Estimates, from a fitted model

For each compound: ML-estimated Young's modulus E [GPa]; ML-estimated volume per atom [Å³]
Ti0.65Ta0.11V0.096Lu0.144C: 415 10.93
BiCa2PS6: 49.9 23.4
VH3N6C: 29.1 10.66
TaRuO4: 251 11.03
Ni13Zn126: 121 14.15
Ru3As: 236 13.96
Ba6SiO8: 89 19.10
cubic TaZrCoC3 (Fm-3m, No. 225): 386 10.84
Zr3GeC2: 282 15.05
InFe3N: 243 11.72
SMg2: 69 19.91
Ca0.15Nb4.85Ni4P4 (I4/m): 287 13.56
Li12LaFe4: 29.0 18.41
Ti0.02V0.98C: 449 9.32
LaMoRuS6: 78 20.3
MnBe4Al: 263 9.61